rhombohedral Mg$_{2}$ZnTeO$_{6}$ in R3, no. 146
functional: ML-r²SCAN
ion-clamped dielectric constant: 3.60

orthorhombic TlBrCl in Fmm2, no. 42
functional: ML-HSEsol
ion-clamped dielectric constant: 3.71

monoclinic SrMgSiS$_{2}$O$_{10}$ in P2$_{1}$/m, no. 11
functional: ML-HSE06
ion-clamped dielectric constant: 2.51

monoclinic KNaGa$_{2}$Si$_{2}$Se$_{2}$O$_{12}$ in P2$_{1}$/c, no. 14
functional: ML-HSE06
ion-clamped dielectric constant: 2.68

tetragonal NaCuRhF$_{6}$ in P4$_{2}$nm, no. 102
functional: ML-r2SCAN and HSE06
ion-clamped dielectric constant: 2.64

hexagonal NaCrTe$_{2}$ in P6$_{3}$/mmc, no. 194
functional: ML-HSE06
ion-clamped dielectric constant: 9.6

Sr2Gd3InBi3AsO14 in R32
functional: ML-r²SCAN
ion-clamped dielectric constant: 4.94

rhombohedral Hg$_{2}$ZrO$_{4}$ in R3, no. 146
functional: ML-HSE06
ion-clamped dielectric constant: 4.90

triclinic Gd$_{10}$Bi$_{8}$O$_{27}$ in P1, no. 1
functional: ML-r²SCAN
electronic contribution to the dielectric constant from r2SCAN: 4.71

monoclinic Tb$_{3}$PPd$_{3}$PtO$_{17}$ in Pm, no. 6
functional: ML-HSE06
ion-clamped dielectric constant: 6.15

orthorhombic Cs$_{2}$Cu$_{2}$SeS in Amm2, no. 38
functional: ML-r2SCAN and r2SCAN+rVV10
ion-clamped dielectric constant: 4.07

tetragonal TiPoO$_{4}$ in I4$_{1}$/amd, no. 141
functional: ML-r²SCAN
electronic contribution to the dielectric constant from r2SCAN: 6.78